Estimated by a model fitted to DFT

Crᵢ diffusion in garnet YAG in Ia-3d, No. 230 (q=+3) was studied in ML-predicted r²SCAN, where its migration barrier equals 1.2 eV.
Within ML-predicted HSE, Ta migration by the interstitial mechanism in Sc2O3 in Ia-3 (bixbyite, charge +5) is found to have a migration barrier of 2.53 eV.
Within ML-estimated r²SCAN, N migration by the interstitial mechanism in HfO2 in Pca21 (polar orthorhombic, charge +3) is found to have a migration barrier of 0.88 eV.
Clᵢ diffusion in rock-salt magnesium oxide in Fm-3m, No. 225 (q=+1) was studied in estimated r²SCAN, where its migration barrier equals 1.97 eV.
Zrᵢ diffusion in diamond-cubic silicon in Fd-3m, No. 227 (q=+1) was studied in ML-r²SCAN, where its migration barrier equals 2.36 eV.
Within surrogate r²SCAN, diffusion of the O_{W}-Va_{W} complex in bcc tungsten in Im-3m, No. 229 is found to have a migration barrier of 1.73 eV.
Within ML-predicted HSE, Asᵢ diffusion in 3C-silicon carbide in F-43m, No. 216 (q=+3) is found to have a migration barrier of 3.5 eV.
Within ML-r²SCAN, Zr migration by the interstitial mechanism in YOF in R-3m (rhombohedral, charge 0) is found to have a migration barrier of 1.94 eV.